# Values estimated by a neural network for possibly hypothetical materials (not simulated directly)

ML-HSE06 hybrid DFT predicts that a (100)-oriented surface of AlCrMoO₆ (aluminum chromium molybdenum oxide) in No. 102 (from the bulk band edges) has an ionisation energy of 8.51 eV.
ML-r²SCAN+rVV10 gives the ordered CdSe₀.₅S₀.₅(110) surface in No. 122 (from the bulk band edges) an ionisation energy of 6.11 eV.
ML-r²SCAN+rVV10 gives a (001)-oriented surface of Ba₃Ga₂As₄ (barium gallium arsenide) in No. 15 (from the bulk band edges) an ionisation energy of 3.50 eV.
ML-r²SCAN+rVV10 predicts that a (011)-oriented surface of thorium disulfide (ThS₂) in No. 62 (from the bulk band edges) has an ionisation energy of 5.95 eV.
ML-HSE06 hybrid DFT predicts that the (110) surface of SrHfN2 in I-42d (from the bulk band edges) has an ionisation energy of 3.78 eV.
ML-r2SCAN meta-GGA predicts that the PtSb₂S₄(001) surface in No. 2 (from the bulk band edges) has an ionisation energy of 5.38 eV.
ML-r²SCAN+U predicts that the Mn(PO₃)₂(001) surface in No. 14 (from the bulk band edges) has an ionisation energy of 8.05 eV.